compound & symmetry & case & method & antisite pair formation energy (nearby sites) [eV] \\
\hline
Nd$_{2}$W$_{2}$O$_{9}$ & P2$_{1}$/c, no. 14 & Nd–O exchange defect, charge: 0 & ML-r²SCAN+U & 8.07 \\
Ba$_{2}$LaFeSe$_{5}$ & Pnma, no. 62 & Ba–La exchange defect, charge: 0 & ML-r²SCAN+rVV10 & 1.21 \\
Ba$_{2}$Ga$_{2}$O$_{5}$ & Ima2, no. 46 & Ba–Ga exchange defect, charge: 0 & ML-DFT-r2SCAN & 3.33 \\
CsRbLi2Sn2P6 & P31 & Cs and Sn on each other's sites, charge: 0 & ML-DFT-r2SCAN & 2.84 \\